Task: estimate the ML-r2SCAN result for Bi₇Si₈BO₂₈ [C2].
Answer: estimated electronic band gap 3.54 eV

Q: What does ML-r2SCAN give for Ca₂Y₂Pd₃ [R3̄m]?
A: The estimated electronic band gap is 0.00 eV.

Task: estimate the ML-r2SCAN+U result for RbFeAlF₆ [C2/c].
Answer: estimated electronic band gap 3.50 eV

Q: What does ML-r2SCAN give for Ba₇SiO₄(BO₃)₃Br [P6₃mc]?
A: The estimated electronic band gap is 4.56 eV.

Task: estimate the ML-r2SCAN+U result for ZnHgO₂ [Pbcm].
Answer: estimated electronic band gap 1.37 eV

Task: estimate the ML-r2SCAN result for Zr₃NiPd₃In₄ [Pm].
Answer: estimated electronic band gap 0.00 eV

Task: estimate the ML-r2SCAN result for Cr5CuPt3 [I4mm].
Answer: estimated electronic band gap 0.00 eV

Task: estimate the ML-r2SCAN result for LaY₂Ni [Cmcm].
Answer: estimated electronic band gap 0.00 eV

Q: What does ML-r2SCAN+U+rVV10 give for Fe2SF8 [C2/m]?
A: The estimated electronic band gap is 1.87 eV.

Q: What does ML-r2SCAN+U give for MgZn₂Mo₃O₈ [R3̄m]?
A: The estimated electronic band gap is 1.65 eV.

Task: estimate the ML-r2SCAN result for TiMnZnGe [Pmmm].
Answer: estimated electronic band gap 0.00 eV

Task: estimate the ML-r2SCAN result for Y₂In₄Ir₅Pd₅ [P4/mmm].
Answer: estimated electronic band gap 0.00 eV

Q: What does ML-r2SCAN give for ZrNiH [P4/nmm]?
A: The estimated electronic band gap is 0.00 eV.

Q: What does ML-r2SCAN give for Sc2RhPd [P4/mmm]?
A: The estimated electronic band gap is 0.00 eV.

Q: What does ML-r2SCAN+rVV10 give for AuGaSiO₅ [P2₁/m]?
A: The estimated electronic band gap is 1.96 eV.

Q: What does ML-r2SCAN give for Sr₇Y₅Hf₂₁Se₄₆ [C2/m]?
A: The estimated electronic band gap is 0.00 eV.